Learned estimates of DFT results for known or invented materials (not first-principles results):

LaAu12Be [Fm-3c] by ML-DFT (r2SCAN) → ħω of the lowest plasmon 11 eV
ZrRuSi₂ [P1] by ML-DFT (r2SCAN) → ħω of the lowest plasmon 20 eV
Ce3ThAl3InSb8 [R-3m] by ML-r²SCAN+rVV10 → ħω of the lowest plasmon 14 eV
YRhB₂ [Pnma] by ML-DFT (r2SCAN) → ħω of the lowest plasmon 18 eV
SrZr₄Ga₁₈Fe₃Au₂ [Imm2] by ML-DFT (r2SCAN) → ħω of the lowest plasmon 15 eV
Ba₆InPt₂ [P4bm] by ML-DFT (r2SCAN) → ħω of the lowest plasmon 8 eV
Mg₄Pt₂InSi [P6̄m2] by ML-DFT (r2SCAN) → ħω of the lowest plasmon 15 eV
GeBIn [I4/mmm] by ML-DFT (r2SCAN) → ħω of the lowest plasmon 15 eV